Estimates for ideal, clean interfaces

At the surrogate r2SCAN+rVV10 level, beryllium selenide (111)A [F4̄3m] on a zinc sulfide (101̄0) [P6₃mc] [4H polytype] substrate shows an interfacial work of separation of 0.72 J/m2.